Approximate values from a learned model (not calculations):

With ML-r2SCAN, we obtain for a-Si₁₉Al₁₁.₆Zr₄.₆O₆₄.₇ (remark: a learned potential made the glass) an energy of formation per atom of -3.04 eV per atom.
Calculations on SrIr(CO3)2F in P2/m with ML-HSE06 yield an electronic contribution to the dielectric constant of 2.97.
Calculations on CaPbAl₄O₈ in P-42m with ML-r2SCAN yield a static ε_r of 12.8.
Calculations on Na₆Hf₄Mg₂ZrN₁₀ in Pc with ML-r2SCAN yield a shear modulus of 78 GPa.
Calculations on manganese monotelluride in P2/m (T/K = 300) with ML-r2SCAN yield a lattice thermal conductivity κ_l in the absence of isotopic disorder of 1.82 W/m·K.
With ML-r2SCAN+rVV10, we obtain for Y₁₅Bi₄Co₅VSe₁₅ in P4/mmm an enthalpy of formation of -1.56 eV per atom.
Calculations on Y₃Nb₂Tl₃Sn₃Se in R-3m with ML-r2SCAN yield a bulk resistivity at room temperature of 80 μΩ·cm.
With ML-r2SCAN, we obtain for La₉Ga₃Rh₄O₂₄ in Pmm2 an electronic contribution to the dielectric constant of 5.92.